Machine-learning estimates, not calculations

| Crystal | Functional | Remark | Work of separation W$_{sep}$ [J m-2] |
|---|---|---|---|
| Co(0001) on Ta-ended TaB2(0001) (aluminium diboride structure) | ML-r2SCAN+rVV10 | this method has passed no lab check, and failed one on pairs that react | 5.32 |
| CaPtO$_3$(010) (Cmcm) covered by Sb(0001) (R$\bar{3}$m) | ML-r2SCAN+rVV10 | this method failed a lab check: work of separation | 0.78 |
| Sr$_4$P$_2$O(110) (I4/mmm) covered by NiSi(011) (Pnma) | ML-r2SCAN+rVV10 | this method failed a lab check: work of separation | 1.18 |
| C2/m Pt3Si(11-1) on Pm-3m ThRh3(100) | ML-r2SCAN+rVV10 | - | 3.96 |
| Au(110) (Fm$\bar{3}$m) covered by TaB(010) (Cmcm) | ML-r2SCAN+rVV10 | - | 3.92 |
| ScGe(010) (Cmcm) covered by ZrSi$_2$(021) (Cmcm) | ML-r2SCAN+rVV10 | - | 2 |
| Pnma SrSnO3(010) on Fdd2 Au2O3(110) | ML-r2SCAN+rVV10 | - | 2.52 |
| CaSb$_2$O$_6$(10$\bar{1}$1) (P$\bar{3}$1m) covered by ZnO(10$\bar{1}$0) (P6$_3$mc) | ML-r2SCAN+rVV10 | - | 1.23 |
| SrIn$_2$O$_4$(100) (Pnma) covered by BeTe(110) (F$\bar{4}$3m) | ML-r2SCAN+rVV10 | - | 1.18 |
| NbP(001) (I4$_1$md) covered by NbTe$_4$(100) (P4/mcc) | ML-r2SCAN+rVV10 | - | 2.25 |
| TbHg(100) (Pm$\bar{3}$m) covered by Ta$_2$C(0001) (P$\bar{3}$m1) | ML-r2SCAN+rVV10 | - | 3.33 |
| FeAs$_2$(101) (Pnnm) covered by YSe(100) (Fm$\bar{3}$m) | ML-r2SCAN+rVV10 | this method failed a lab check: work of separation | 1.95 |
| LuPd(110) (Pm$\bar{3}$m) covered by TaB$_2$(10$\bar{1}$1) (P6/mmm) | ML-r2SCAN+rVV10 | - | 2.92 |
| V(100) (Im$\bar{3}$m) covered by TiSe(10$\bar{1}$0) (P6$_3$/mmc) | ML-r2SCAN+rVV10 | - | 2.87 |
| SrTl(110) (Pm$\bar{3}$m) covered by Mg(10$\bar{1}$0) (P6$_3$/mmc) | ML-r2SCAN+rVV10 | - | 1.22 |
| Fm-3m Ag(111) on P6/mmm CoSn(0001) | ML-r2SCAN+rVV10 | - | 2.35 |